Learned estimates of DFT results.

ML-r2SCAN+rVV10 predicts that amorphous Hf55Si23Al22 oxynitride with 30% N (remark: a learned potential made the glass) has a formation energy of -2.8 eV/atom.

ML-HSE06 + spin-orbit coupling gives an In$_{0.125}$Ga$_{0.875}$As$_{0.125}$Sb$_{0.875}$/Zn$_x$Mg$_{1-x}$Se (x = 0.5) heterostructure, strained to InAs (001) (remark: this method failed a lab check) an electron barrier from the first layer into the second of 0.2 eV.